Estimated by a model fitted to DFT

{"compound": "AlN", "system": "Ga-for-Al substitution adjacent to an interstitial Na atom", "method": "ML-HSE06", "Eb for (Ga_Al-Naᵢ)• formed from Ga_Al× + Naᵢ• (positive = bound) [eV]": 0.09}
{"compound": "monoclinic HfO2", "space_group": "P21/c", "system": "La on Hf's site next to Mo on Hf's site", "method": "ML-estimated HSE06", "Eb for (La_Hf-Mo_Hf)′ formed from La_Hf′ + Mo_Hf× (positive = bound) [eV]": 0.15}
{"compound": "InP", "system": "Ge-for-In substitution adjacent to a K-for-In substitution", "method": "estimated HSE06", "Eb for (Ge_In-K_In)× formed from Ge_In• + K_In′ (positive = bound) [eV]": 0.71}
{"compound": "GaN", "system": "Al-for-Ga substitution adjacent to a Na-for-Ga substitution", "method": "ML-estimated HSE06", "Eb for (Al_Ga-Na_Ga)′ formed from Al_Ga× + Na_Ga′ (positive = bound) [eV]": 0.09}
{"compound": "alpha-Al₂O₃", "system": "F-for-O substitution adjacent to a Mn-for-Al substitution", "method": "ML-predicted HSE06", "Eb for (F_O-Mn_Al)′ formed from F_O• + Mn_Al′′ (positive = bound) [eV]": 1.64}
{"compound": "monoclinic O₂Zr", "system": "Zn-for-Zr substitution adjacent to a Zr-site vacancy", "method": "ML-HSE06", "Eb for (Zn_Zr-V_Zr)′ formed from Zn_Zr′ + V_Zr× (positive = bound) [eV]": 1.06}
{"compound": "4H-CSi", "space_group": "No. 186", "system": "N-for-C substitution adjacent to a Zn-for-C substitution", "method": "ML-HSE06", "Eb for (N_C-Zn_C)× formed from N_C• + Zn_C′ (positive = bound) [eV]": 0.89}